Machine-learning estimates for real and hypothetical materials

ML-r2SCAN with HSE06's shift run on amorphous 37.9Al2O3–41.4SiO2–20.7SrO (mol%) (remark: a learned potential made the glass; this method failed a lab check) finished: estimated Tauc gap = 6.02 eV